A fitted model's guesses for known or invented materials

ML-r2SCAN meta-GGA gives a (10-11) slab of ZnRh2O6 in P-31m, No. 162 a surface energy of 0.87 J/m².

an ML model of a dielectric-dependent hybrid + spin-orbit coupling gives the β-(Al0.75In0.25)2O3/β-Al0.75In0.25GaO3 heterojunction (substrate: β-Al0.25Ga1.75O3(010)) (remark: this method failed a lab check) a ΔEc (second layer relative to the first layer) of -0.28 eV.